InLiCl4 (space group P-42c) / ML-r2SCAN+rVV10 / E_form -1.61 eV/atom
In0.75Ga0.25As0.5P0.5/In0.9375Al0.0625As on InP(001) / ML-HSE06 + spin-orbit coupling (remark: this method failed a lab check) / conduction-band offset (In0.9375Al0.0625As minus In0.75Ga0.25As0.5P0.5) -0.21 eV
Hg2Na2O3 (space group R-3m), temperature: 300 / ML-r²SCAN / lattice contribution to the thermal conductivity at 300 K (directional average, single isotope per element, r2SCAN + BTE) 3.6 W m-1 K-1
ordered Zn0.25Cd0.75Te (space group P-43m), Zn antisite on the Cd site, defect formation energy minimized over growth conditions / ML-r2SCAN+rVV10 with HSE06 band edges (remark: further charges may be stable) / formation energy ΔEf with the Fermi level at the center of the bandgap 0.01 eV
interface of Sn0.125Ge0.875 with Si0.59375Ge0.3125Sn0.09375, coherently strained to (110)-oriented GaAs / ML-HSE06 + spin-orbit coupling (remark: this method failed a lab check) / valence-band offset (Ge0.875Sn0.125 minus Si0.59375Ge0.3125Sn0.09375) 0.57 eV
SiO2-TiO2 glass (molar ratio 88:12) / ML-HSE (remark: a learned potential made the glass) / estimated band gap including tail states 5.39 eV
CdTl6Br8 (space group Fm-3m) / ML-r2SCAN+rVV10 / me* 0.41 m_0
GaCo2Sc5 (space group I4/mcm) / ML-GGA-PBEsol / intrinsic resistivity at 300 K 140 μΩ cm